AcIr2Ge2 (I4/mmm) was studied in ML-r2SCAN, where its estimated electronic band gap equals 0.0 eV. Within ML-HSE06, the (010) surface of CaYAgS3 (Cmcm) (from the bulk band edges) is found to have an ionization potential (IP) of 4.4 eV. Within ML-r2SCAN, PuGe3 (Pm-3m) is found to have a bulk modulus K of 80 GPa. Within ML-r2SCAN with HSE06 band edges, a Mg substitutional on Al (Mg_Al) in GaAlO3 (R32) (in the growth that favours it most) (remark: further charges may be stable) is found to have a formation energy with the Fermi level at midgap of 0.4 eV. the In0.1875Al0.8125As/ZnS0.25Se0.75 heterojunction, coherently strained to (001)-oriented GaAs was studied in ML-HSE06 + SOC (remark: this method failed a lab check), where its VBO (In0.1875Al0.8125As relative to ZnS0.25Se0.75) equals 0.7 eV. V2WO8 (Pmn2_1) was studied in ML-r2SCAN, where its estimated electronic band gap equals 1.6 eV. Within ML-r2SCAN, SmInS3 (C2/c) is found to have a formation energy from the elements of -1.5 eV per atom. Within ML-r2SCAN+rVV10, osmium(0001)/rutile-type ruthenium dioxide (101) (remark: this method failed a lab check) is found to have an ideal work of separation (W_sep) of 3.0 J m-2. Within ML-r2SCAN, MgAl2Se4 (C2/m) is found to have a shear modulus of 20 GPa. Within ML-r2SCAN+rVV10 with HSE06 band edges, Pm-3m CoAl(111) on Imma NiFe2O4(100) [spinel (110)] (remark: this method failed a lab check) is found to have a Schottky barrier to the conduction band of 1.1 eV. RbSc3O5 (P-6m2) was studied in ML-r2SCAN+rVV10, where its shear modulus equals 59 GPa. NiSO4 (P2/c) was studied in ML-r2SCAN+U, where its effective mass of holes equals 6 m_0. Within ML-r2SCAN, Bi dissolved in Cu at 900 K is found to have a free energy of grain boundary segregation of -1.0 eV. Zn3MoO6 (Pna21) was studied in ML-G0W0 with spin-orbit coupling, where its estimated electronic band gap equals 3.7 eV. Within ML-HSE06 + SOC, the In0.625Ga0.375P/In0.6875Al0.3125P heterojunction, coherently strained to (110)-oriented Ge (remark: this method failed a lab check) is found to have a VBO (In0.625Ga0.375P relative to In0.6875Al0.3125P) of 0.1 eV. A Fe substitutional on Cd (Fe_Cd) in Ag2CdSnSe3S (Cm) was studied in ML-r2SCAN+rVV10 with HSE06 band edges (remark: further charges may be stable), where its (0/+) defect level above the top of the valence band equals 0.3 eV. Within ML-r2SCAN, Lu3Nb3Cd4Ni3O22 (Cc) (remark: without LO-TO splitting) is found to have a maximum zone-center phonon frequency (no LO-TO splitting) of 827 1/cm. Within ML-r2SCAN, BaSrCeZrO6(100) (P2_12_12_1) (from the bulk band edges) is found to have an ionization potential (IP) of 5.6 eV. the Zr3Ir–4H-SiC(000-1) interface was studied in ML-r2SCAN with HSE06 band edges (remark: this method failed a lab check), where its Schottky barrier to the conduction band equals 1.3 eV. Within ML-r2SCAN+rVV10, Ca2Mg2O(BO3)2 (R-3m) is found to have an estimated electronic band gap of 4.4 eV. Pm-3m LiTl(100) on R-3m Bi2Te3(0001) was studied in ML-r2SCAN+rVV10 (remark: this method failed a lab check), where its separation work equals 0.8 J m-2. Within ML-r2SCAN, HgBe3Te4 (R3m) is found to have an average LTC at 300 K excluding isotope scattering, from r2SCAN Boltzmann transport calculations of 6 W/(m·K). Within ML-r2SCAN, Zr3TiO8 (Fddd) is found to have an average linear thermal expansion coefficient at 300 K of 8 ppm/K. CaCdO2 (R-3m) was studied in ML-HSEsol, where its estimated electronic band gap equals 3.4 eV.